Surrogate-model predictions

Crystal, Symmetry, System, Method, Remark, Result
zinc-blende ZnS, F-43m, complex of a Be interstitial and interstitial O, estimated HSE06, shallow levels aren't counted, +2/0 thermodynamic level (from VBM) 1 eV
beta-Ga2O3, C2/m, Nb at a site normally held by Ga as a nearest neighbour of Si substituting for O, surrogate HSE06, shallow levels aren't counted, transition level above valence band (+2/+1) 2.51 eV
2H-WS2, P63/mmc, "extra, interstitial S atom beside interstitial Co", ML-predicted HSE06, shallow levels aren't counted, E(0/-1) − E_VBM 1.29 eV
β-Si3N4, -, substitutional Nb on the Si site with Al occupying one Si site as its nearest neighbour, ML-estimated HSE06, shallow levels aren't counted, ε(+1/0) above the valence band maximum 0.03 eV
4H-SiC, P63mc, Ga_Si-Na_C pair, ML-estimated HSE06, shallow levels aren't counted, (0/-1) level measured from the valence band maximum 1.82 eV
antiferrodistortive SrTiO3, -, nearest-neighbor pair of a vacant Ti site and C on the Ti site, ML-predicted HSE06, shallow levels aren't counted, (+1/0) level measured from the valence band maximum 0.6 eV
"Hf0.5Zr0.5O2 in hafnia's polar orthorhombic form, with Hf and Zr in alternate (001) planes", -, interstitial Na with the C_O substitutional defect as its nearest neighbour, ML-estimated HSE06, shallow levels aren't counted, transition level above valence band (+5/+3) 2.75 eV
ZB InP, -, Ge atom occupying an In site next to N at a P site, surrogate HSE06, shallow levels aren't counted, E(0/-1) − E_VBM 1.35 eV